Surrogate-model predictions

ML-r2SCAN+rVV10 run on C15 ScNi2(111)/trigonal V6C5(0001) interface finished: work of separation = 4.99 J/m²
ML-r2SCAN+rVV10 run on Fm-3m Pd(110) on Pm-3m Ni3Si(110) finished: work of separation = 4.66 J/m²